Machine-learning estimates, not calculations

[ML-estimated r2SCAN+rVV10] Pm-3m CoAl (110)/P2/c ScTaO4 (010) interface (remark: this method failed a lab check: work of separation): work of separation = 0.94 J/m²
[ML-estimated r2SCAN+rVV10] I4_1md TaAs (001)/P6_3mc InN (10-10) interface (remark: this method failed a lab check: work of separation): work of separation = 2.84 J/m²
[ML-estimated r2SCAN+rVV10] P6/mmm YbSi2 (10-11)/P6_3/mmc Mg (10-10) interface: work of separation = 1.42 J/m²
[ML-estimated r2SCAN+rVV10] Immm Na2PtO2 (010)/Fm-3m NaBr (100) interface: work of separation = 0.56 J/m²
[ML-estimated r2SCAN+rVV10] Im-3m Fe(100) on P6/mmm HfB2(10-11): work of separation = 4.26 J/m²
[ML-estimated r2SCAN+rVV10] Pm-3m ErMg (110)/I4/mcm Ir3Si (101) interface: work of separation = 4.28 J/m²
[ML-estimated r2SCAN+rVV10] P6_3mc GaN (11-20)/Pca2_1 ZrO2 (210) interface: work of separation = 1.59 J/m²
[ML-estimated r2SCAN+rVV10] Fm-3m Pt (110)/P-42_1m AgYTe2 (001) interface (remark: this method failed a lab check: work of separation): work of separation = 2.3 J/m²
[ML-estimated r2SCAN+rVV10] Pnma Ca2Si (001)/I4_1/a BaWO4 (112) interface: work of separation = 1 J/m²
[ML-estimated r2SCAN+rVV10] P63/mcm Sc5Ge3(0001) on R-3m Ti5Al2C3(0001): work of separation = 3.36 J/m²
[ML-estimated r2SCAN+rVV10] Fm-3m ScSb (100)/Im-3m Ta (110) interface: work of separation = 2.63 J/m²
[ML-estimated r2SCAN+rVV10] I-4 Cu2ZnSnS4 (100)/I-42d ZnGeP2 (100) interface: work of separation = 1.83 J/m²
[ML-estimated r2SCAN+rVV10] C2/c BiO2(100) on P-4m2 InGaP2(100) [zincblende (110)]: work of separation = 1.36 J/m²
[ML-estimated r2SCAN+rVV10] Im-3m W (110)/Pm-3m YZn (111) interface: work of separation = 3.4 J/m²
[ML-estimated r2SCAN+rVV10] R-3m Bi(01-12) on Fd-3m PrPt2(111): work of separation = 1.93 J/m²
[ML-estimated r2SCAN+rVV10] Fm-3m CoSi2(111) on P-3m1 PdTe2(0001): work of separation = 1.03 J/m²
[ML-estimated r2SCAN+rVV10] Pnma SrCaGe(001) on Pnnm FeP2(001): work of separation = 1.91 J/m²
[ML-estimated r2SCAN+rVV10] W2C (101) covered by Cu (001) (remark: this method has passed no lab check, and failed one on pairs that react): work of separation = 3.43 J/m²
[ML-estimated r2SCAN+rVV10] rutile-type TiO2 (101) covered by Os (0001) (remark: this method failed a lab check: a work of adhesion's change between two substrates): work of separation = 1.63 J/m²
[ML-estimated r2SCAN+rVV10] Fd-3m YRh2(100) on I-43d Sc4C3(110) (remark: this method failed a lab check: work of separation): work of separation = 2.92 J/m²
[ML-estimated r2SCAN+rVV10] Pm-3m SrHg (111)/P4_2/mnm ZnF2 (100) interface (remark: this method failed a lab check: work of separation): work of separation = 1.39 J/m²
[ML-estimated r2SCAN+rVV10] I-42d CuGaS2 (101)/P-4m2 InGaP2 (112) [zincblende (110)] interface: work of separation = 0.97 J/m²
[ML-estimated r2SCAN+rVV10] P-3m1 Ni2In3 (10-10)/C2/m MgMoO4 (110) interface (remark: this method failed a lab check: work of separation): work of separation = 0.64 J/m²
[ML-estimated r2SCAN+rVV10] Pnma TiSi(001) on Fm-3m KCl(100) (remark: this method failed a lab check: work of separation): work of separation = 0.46 J/m²